| Crystal | Symmetry | Theory | Result |
|---|---|---|---|
| rhombohedral Sc4Rh2AgGa | No. 166 | ML-r2SCAN | intraband plasma frequency 4.50 eV |
| tetragonal Co3Ir5Sn2 | No. 127 | ML-r2SCAN | intraband plasma frequency 3.48 eV |
| triclinic Dy5Ga2Sn3Ge6 | No. 2 | ML-r2SCAN | intraband plasma frequency 3.44 eV |
| trigonal SrFe3Ge | No. 150 | ML-r2SCAN | intraband plasma frequency 2.21 eV |
| orthorhombic Zn6Cu10SnIr | No. 60 | ML-r2SCAN, from the Fermi surface | direction-averaged plasma frequency 5.25 eV |
| orthorhombic Sc2Ti15Pd3O4 | No. 65 | ML-r2SCAN | intraband plasma frequency 2.21 eV |
| monoclinic SrAuSb2 | No. 10 | ML-r2SCAN+rVV10 | intraband plasma frequency 4.00 eV |
| tetragonal Sc5Pd4Ga | No. 123 | ML-r2SCAN | intraband plasma frequency 5.18 eV |
| tetragonal Y4ThGe5 | No. 87 | ML-r2SCAN | plasma energy ħω_p (r2SCAN) 2.84 eV |
| La5Au2Al2 | Ima2 | ML-r2SCAN+rVV10 | intraband plasma frequency 1.88 eV |
| TaNb2V2Ga10MoW7 | I4/mmm | ML-r2SCAN | intraband plasma frequency 3.30 eV |
| Ba3Sr6Ni11Sn3 | Amm2 | ML-r2SCAN+rVV10 | intraband plasma frequency 1.93 eV |
| Cr4Ni2C | Fd-3m | ML-r2SCAN | intraband plasma frequency 1.82 eV |
| orthorhombic Ca4Y3Cd2Ni3Pt6 | No. 44 | ML-r2SCAN, from the Fermi surface | direction-averaged plasma frequency 2.94 eV |
| orthorhombic BaPdAl3 | No. 63 | ML-r2SCAN | intraband plasma frequency 3.71 eV |
| tetragonal Ca2Y2Al9ZnIr4 | No. 129 | ML-r2SCAN | plasma energy ħω_p (r2SCAN) 3.74 eV |
| rhombohedral BaPtAgIn | No. 160 | ML-r2SCAN | intraband plasma frequency 4.89 eV |
| orthorhombic ordered Ga0.25In0.75 | No. 63 | ML-r2SCAN | intraband plasma frequency 8.42 eV |
| monoclinic Co3Sn8IrAu2 | No. 8 | ML-r2SCAN | intraband plasma frequency 3.43 eV |
| rhombohedral Th8AlW3C12 | No. 148 | ML-r2SCAN | plasma energy ħω_p (r2SCAN) 1.79 eV |
| tetragonal Y5PMg4 | No. 123 | ML-r2SCAN | intraband plasma frequency 2.62 eV |
| monoclinic Ni8BP2 | No. 12 | ML-r2SCAN | intraband plasma frequency 3.67 eV |
| Co2IrSb6 | P-6m2 | ML-r2SCAN | intraband plasma frequency 2.94 eV |
| monoclinic FeIr | No. 12 | ML-r2SCAN | intraband plasma frequency 3.66 eV |